Rough figures, taken from calculations and perturbed at random

{"formula": "Hf0.5Zr0.5O2 in hafnia's polar orthorhombic form, with Hf and Zr in alternate (001) planes", "case": "single Mg atom replacing Hf next to a vacant O site", "xc": "approximate HSE06", "binding energy (positive if they attract) (Mg_Hf(-2) + v_O(+1) → Mg_Hf–v_O(-1)) [eV]": 1.03}
{"formula": "ferroelectric orthorhombic HfO2", "case": "Sr atom occupying a Hf site next to the O vacancy", "xc": "approximate HSE06", "energy released by the reaction Sr_Hf(-2) + v_O(+2) → Sr_Hf–v_O(0) [eV]": 1.51}
{"formula": "wurtzite GaN", "sg": "P63mc", "case": "Be_i defect adjacent to substitutional B on the Ga site", "xc": "approximate HSE06", "fixed-charge binding energy for B_Ga(0) + Be_i(+2) → B_Ga–Be_i(+2) [eV]": 1.24}
{"formula": "wurtzite AlN", "sg": "P63mc", "case": "nearest-neighbour pair of Y at a site normally held by Al and Sc on the Al sublattice", "xc": "approximate HSE06", "fixed-charge binding energy for Sc_Al(0) + Y_Al(0) → Sc_Al–Y_Al(0) [eV]": 0.02}